Machine-learning estimates, not calculations

When Mo on In's site next to N on P's site in zinc-blende InP (F-43m) is calculated with ML-HSE06 hybrid DFT (remark: shallow levels aren't counted), the transition level below conduction band (+2/+1) is 1.09 eV.
When Mn in an interstitial position paired with a P-on-O substitution in β-Ga2O3 is calculated with ML-estimated HSE06 hybrid DFT (remark: shallow levels aren't counted), the transition level below conduction band (+2/+1) is 1.95 eV.
We ran ML-estimated HSE06 hybrid DFT on a Ti-on-Ga substitution paired with a P-on-Ga substitution in wurtzite GaN (remark: shallow levels aren't counted) and found that its transition level below conduction band (+3/+2) is 1.33 eV.
When F on O's site next to P on O's site in HfO2 (Pca21) is calculated with ML-estimated HSE06 hybrid DFT (remark: shallow levels aren't counted), the transition level below conduction band (+2/0) is 3.62 eV.
When an O self-interstitial paired with a Fe-on-Al substitution in sapphire (Al2O3) is calculated with ML-HSE06 hybrid DFT (remark: shallow levels aren't counted), the transition level below conduction band (+1/0) is 6.73 eV.
When a W-on-Ge substitution paired with a Ti-on-Ge substitution in quartz-type GeO2 is calculated with ML-predicted HSE06 hybrid DFT (remark: shallow levels aren't counted), the transition level below conduction band (+1/0) is 1.96 eV.